Approximate values: calculated results with some random noise added.

If approximate r²SCAN is used for silica covered by Au3Ga (remark: a learned potential made the glass), the resulting unrelaxed W_ad is about 0.08 J/m^2.
Density functional theory with approximate r²SCAN+rVV10 with HSE06 band edges puts the valence band offset ΔE_v (positive if lower in the top layer) for GeSe on PtSe2 (remark: this method failed a lab check: barrier for holes) at about -0.7 eV.
For Cd_Al or Cd_Ga at the Al0.25Ga0.75As/GaAs(001) interface (1.56×10¹⁴ cm⁻²), approximate HSE gives the segregation energy from bulk Al0.25Ga0.75As as about -0.04 eV.
For the E_seg (from bulk Si) of the Ge/Si(111) heterojunction with Li incorporated interstitially at the interface (1.95×10¹⁴ cm⁻²), approximate HSE yields about 0.06 eV.
As for the (Al_Si–Mg_Si) defect complex in quartz (SiO2) (P3221) (remark: Al_Si–Mg_Si(-3) may not be converged), the (2−/3−) CTL above the VBM with approximate PBE0 comes out at 5.08 eV.
The metastable (5+/4+) CTL above the VBM for Cl on O's site next to a vacancy of O in monoclinic ZrO2 (P21/c) (remark: Cl_O–v_O(+5) may not be converged), according to approximate r²SCAN, is -0.66 eV.
System: In migration by the interstitial mechanism in La2O3 (P-3m1, hexagonal, charge +3) (remark: The lowest form's or the saddle's largest moves, in the smaller cell and then in HSE06, add up to over 0.8 Å, so HSE06's value is less sure); functional: approximate HSE; ΔE_m for migration in the (0 0 1) plane: about 0.58 eV.
For the (Mg_Ga–H_i) defect complex in GaN, the binding energy E_b (neutral defects, isolated defects minus complex) at the approximate HSE level of theory is about 4.29 eV.
Result for Pd_i migration in polar orthorhombic HfO2 (Pca21, q=+2), approximate r²SCAN level, upper-bound migration barrier for 3D percolation: 3.94 eV.
With approximate r²SCAN, the binding energy E_b (Ga_Si⁻ + Cu_i⁻ ⇌ (Ga_Si–Cu_i)²⁻, isolated defects minus complex) for the (Ga_Si–Cu_i) defect complex in α-quartz SiO2 (remark: the host may rearrange around Ga_Si–Cu_i(-2); the host may rearrange around Cu_i(-1)) is about -0.1 eV.
What does approximate r²SCAN give for the free energy change per solute atom on segregation from the bulk to grain boundaries of Au alloyed with Rh (T = 550 K)? about 0.01 eV.
Property: binding energy E_b (Si_N²⁺ + Ti_Si⁰ + h⁺ ⇌ (Si_N–Ti_Si)³⁺, isolated defects minus complex); system: Si on N's site next to Ti on Si's site in beta-Si3N4 (P63/m); approximate HSE value: about 3.4 eV.
For the free energy change per solute atom on segregation from the bulk to grain boundaries of Ti alloyed with Pd (T = 600 K), approximate r²SCAN yields about -0.37 eV.
Evaluating the (2+/+) CTL above the VBM for Mg on Hf's site next to W on Hf's site in HfZrO4 (Pc, an ordered alloy) (remark: the host may rearrange around Mg_Hf–W_Hf(+2)) with approximate r²SCAN gives about -0.6 eV.
Property: work of separation; system: P6/mmm TaB2(10-11) on R-3c Cr2O3(0001) (remark: this method failed a lab check: work of separation); approximate r²SCAN+rVV10 value: about 1.47 J/m^2.
Using approximate HSE, we find that the binding energy E_b (Fermi level at the host's own trapped hole's level, isolated defects minus complex) for the (Hf_Ga–Ti_Ga) defect complex in β-Ga2O3 is 0.2 eV.
We consider vacancy-assisted diffusion of substitutional Sr on Hf sites in monoclinic HfO2 (P21/c, q=-6) (remark: The guest and the vacancy have formal charges of one sign, so they may repel, and be kept together only by the definition), for which the approximate r²SCAN ΔE_m for migration in the (1 0 0) plane is 3.15 eV.
Note that the approximate HSE binding energy E_b (Re_Mo⁰ + H_i⁰ ⇌ (Re_Mo–H_i)⁰, isolated defects minus complex) for the (Re_Mo–H_i) defect complex in molybdenite (MoS2) (P63/mmc) (remark: the donor level of Re_Mo is probably too deep) is about 0.99 eV.
